The following values are all machine-learning estimates of the named functional's results, rather than calculations or measurements. Some random noise has been added.

At the estimated DFT-r2SCAN level, the best-site segregation energy (interface minus semiconductor interior) for one N atom in place of a host Si atom located at the Si(110)/Zr5Te4 boundary (remark: an idealized interface) is about -3.3 eV.
As for an extra W atom between lattice sites where Mo3Ge meets Si(110) (remark: an idealized interface), the segregation energy with estimated DFT-r2SCAN comes out at -2.81 eV.
For an interstitial Co atom at the interface of Si(100) with an overlayer of La5Si3 (remark: an idealized interface), the estimated DFT-r2SCAN best-site segregation energy is -1.91 eV.
The estimated DFT-HSE06 result for the binding energy (neutral pair relative to its separate neutral parts, positive if bound) of the first-neighbour pair formed by a single W atom replacing Te and one Fe atom adsorbed on the sheet in 1L-MoTe2 is 1.35 eV.
In the estimated DFT-HSE06 description of a nearest-neighbor Si_F–Sn_Ca pair in calcium difluoride (Fm-3m, #225), the binding energy (positive if they attract) (between neutral defects) is 4.9 eV.
For one Al atom in an interstitial position at the Er5Si3/Si(100) interface (remark: an idealized interface), we find the estimated DFT-r2SCAN interface segregation energy (lowest-energy interface site minus semiconductor bulk site) to be -2.5 eV.
With estimated DFT-HSE06, the total association energy (energy released when the vacancy and all dopants come together, all species neutral) for a vacant site bordered by one Al and three As in substitutional positions in diamond-cubic germanium (Fd-3m, no. 227) is about 5.26 eV.
We report the estimated DFT-HSE06 binding energy of the complex for neutral pair from neutral constituents (positive if bound) for a rhenium–antimony defect pair (Re_Si–Sb_Si) in elemental silicon-I as about 1.23 eV.
For a film of TiN(001) on NaCl(001) with S at a dose of 1.2e15 cm^-2 at the interface (remark: this method failed a lab check: a work of adhesion's change between two substrates), we find the estimated r²SCAN+rVV10 interfacial work of separation to be 0.22 J/m2.
If you need the binding energy (positive if they attract) (between neutral defects) for a complex of the oxygen vacancy and the boron interstitial in rhombohedral LAO, estimated DFT-HSE06 gives 2.4 eV.
Our estimated DFT-HSE06 estimate of the E_bind (neutral pair from neutral constituents, positive if bound) for Li on Si's site next to O on Ge's site in zinc-blende SiGe (F-43m, an ordered alloy) is 2.8 eV.
